1. CaZr0.5Sn0.5O3/CaZr0.75Sn0.25O3 on SrZr0.75Ge0.25O3(001): an ML model of a dielectric-dependent hybrid with spin–orbit coupling (remark: this method failed a lab check) conduction band offset ΔEc (positive if lower in CaZr0.5Sn0.5O3) -0.10 eV
2. CaSnN2 in I-42d, tetragonal, (110)-oriented surface: ML-r2SCAN+rVV10 ionization potential (IP) 4.32 eV
3. bilayer VB2N2H10: ML-r2SCAN+rVV10 (remark: this method failed a lab check) interlayer separation energy 0.301 J/m^2
4. Ga4Ge3O12 in I-43m, cubic: ML-DFT-r2SCAN ΔEf -1.86 eV atom⁻¹
5. Na4PbBa2S6 in C2, monoclinic, T = 300 K: ML-DFT-r2SCAN lattice thermal conductivity without isotope scattering 0.91 W m-1 K-1
6. In-Ga-Zn-O glass (cation ratio In:Ga:Zn = 64:19:17): ML-DFT-r2SCAN (remark: a learned potential made the glass) static relative permittivity εr 15.0
7. Ba4LaAsSe4 in I4/m, tetragonal: ML-DFT-HSE06 estimated bandgap energy 1.35 eV
8. Hf12Sc9TaW2C24 in P63/mmc: ML-DFT-r2SCAN estimated bandgap energy 0.00 eV